Surrogate-model predictions

monoclinic ZrO2, nearest-neighbor pair of Ba replacing a Zr atom and As replacing an O atom
functional: ML-predicted HSE06
remark: shallow levels aren't counted
transition level above valence band (-1/-3): 3.19 eV

m-HfO2, first-neighbour pair formed by Li at a site normally held by Hf and the Ti_Hf substitutional defect
functional: ML-predicted HSE06
remark: shallow levels aren't counted
transition level above valence band (-1/-3): 1.75 eV

HfZrO4 (Pc), nearest-neighbor pair of lanthanum in place of one hafnium atom and barium at a hafnium site, an ordered alloy
functional: ML-HSE06
remark: shallow levels aren't counted
ε(+2/+1) above the valence band maximum: 0.55 eV

quartz (SiO2) (P3221), one Cu atom in an interstitial position adjacent to the B_Si substitutional defect
functional: surrogate HSE06
remark: shallow levels aren't counted
+1/0 thermodynamic level (from VBM): 2.74 eV

4H-SiC, Ag replacing a C atom paired with a C interstitial
functional: ML-predicted HSE06
remark: shallow levels aren't counted
location of ε(+1/0) above the valence band edge: 1.45 eV

hexagonal La2O3 (P-3m1), Te_O-Zn_La pair
functional: surrogate HSE06
remark: shallow levels aren't counted
+7/+5 level, VBM-referenced: 0.55 eV